Rough figures, taken from calculations and perturbed at random.

For the phosphorus-rhenium pair (PSe–ReW) in 2H-WSe₂ (remark: at or just beyond a band edge in HSE06), the E_CBM - E(0/-) at the approximate HSE06 hybrid DFT level of theory is about -0.04 eV.
Result for the lithium-lithium pair (LiZn–LiZn) in monoclinic ZnGaInO₄ (#10, atomically ordered alloy) (remark: the host may rearrange around Li_Zn–Li_Zn(0)), approximate HSE06 hybrid DFT level, pairing energy (neutral pair from neutral constituents, isolated defects minus complex): about 0.10 eV.
The short answer is that the approximate HSE06 hybrid DFT E_CBM - E(0/-) for the boron-vacancy pair (BSi–VSi) in zinc blende SiGe (atomically ordered alloy) (remark: B_Si–v_Si can rearrange into a lower defect) is about 0.54 eV.
This section concerns diffusion of titanium-site cobalt via titanium vacancies in hexagonal Ti (#194, hcp) (remark: The search reached its limit of time before it had tried every likely hop, so a lower path is likelier than usual), whose binding energy between a solute atom and a vacancy (positive if favourable) in approximate r2SCAN meta-GGA is about 0.28 eV.
The table lists the approximate r2SCAN meta-GGA migration barrier for 3D percolation for vanadium diffusing interstitially in rhombohedral YOF (#166, rhombohedral, doubly positive, unpaired electrons: 3) (remark: r2SCAN's barrier changed by +0.32 eV from the smaller supercell to the larger, so it may not be converged in the cell's size; In r2SCAN the search met a form with two or more host atoms on other elements' sites, 3.3 eV under the path's top) as about 3.64 eV.
When the zirconium-hydrogen pair (Zr_{La}–Hᵢ) in A-type La₂O₃ is treated with approximate HSE06 hybrid DFT, the metastable E(-/2-) - E_VBM is about 4.5 eV.
What does approximate r²SCAN+rVV10 with HSE06 band edges give for the valence band lineup (Ca(OH)₂ measured from LaOBr) of LaOBr on Ca(OH)2 (remark: this method failed a lab check: barrier for holes)? 1.47 eV.
With the approximate HSE06 hybrid DFT functional, the pairing energy (neutral pair from neutral constituents, isolated defects minus complex) for the lithium-tin pair (LiZn–SnIn) in monoclinic ZnGaInO₄ (#10, atomically ordered alloy) works out to about 2.4 eV.
Within approximate HSE06 with spin–orbit coupling, the dopant segregation energy referenced to the bulk for S replacing Ge in layer 3 at an amorphous Ti₀.₆₂(Si,Ge)0.38 contact to Si₀.₅Ge₀.₅ (sample 3, site 3, nearest neighbours: 1 Ti, 1 Ge, 2 Si) comes to -2.1 eV.
Within approximate r²SCAN+rVV10, the W_ad (unrelaxed) for ML InSe on a TaN(110) electrode (remark: the sheet didn't stay whole) comes to 3.67 J/m2.
With approximate r2SCAN meta-GGA, the upper limit of the migration energy within the (0 1 0) plane for W migration by the interstitial mechanism in HfO2 (Pca21, polar orthorhombic, charge +6) is 2.77 eV.
Within approximate r²SCAN with HSE06 band edges, the Schottky barrier height for electrons for the 3C-SiC(001)/GdSi₂ interface (remark: this method failed its lab check; 4f levels left out) comes to 0.51 eV.
Within approximate r2SCAN meta-GGA, the migration barrier for 3D percolation for Ar migration by the interstitial mechanism in GaP (F-43m, zinc-blende, charge 0) comes to about 0.53 eV.
The approximate HSE06 with spin–orbit coupling result for the valence band lineup (GaAs₀.₄₃₇₅Sb₀.₅₆₂₅ measured from In₀.₈₁₂₅Al₀.₁₈₇₅As) of the GaSb₀.₅₆₂₅As₀.₄₃₇₅–Al₀.₁₈₇₅In₀.₈₁₂₅As heterointerface on GaSb(001) is about 0.34 eV.
We consider the carbon-indium pair (CO–InHf) in baddeleyite-type HfO₂ (remark: the host may rearrange around C_O–In_Hf(+5)), for which the approximate HSE06 hybrid DFT E(5+/3+) - E_VBM is about 2.4 eV.
At the approximate HSE06 hybrid DFT level, the pairing energy (E_F at midgap, isolated defects minus complex) for the tantalum-vacancy pair (TaW–VSe) in 2H-WSe₂ is about 0.22 eV.
Checked the approximate r²SCAN+rVV10 with HSE06 band edges valence band lineup (BiScO₃ measured from InGaAs₂) for monoclinic BiScO₃(010) on a tetragonal InGaAs₂(112) [zincblende (110)] substrate and got about -3.09 eV.
